Estimates, from a fitted model

For each compound: ML-estimated electron affinity χ [electron volts]; ML-estimated static dielectric constant; ML-estimated bulk modulus [GPa]
Ag2H12C3S3N6Cl2 is 2.8 6.1 15.1
zinc tin nitride (Zn1.06Sn0.94N2) is 4.6 11.8 136
CH5N2InCl3 is 3.3 5.6 13.2
Cu2 Ge1 Pb1 Se4 (#144) is 4.1 16.8 45.1
AlBi2Se2ICl4 is 4.4 17.9 24.9
Sn2H12C3N2Cl9 is 3.2 7.7 10.8
GeH5CBr3N2 is 3.5 4.83 10.6
GeH6CNCl3 is 2.9 5.2 10.4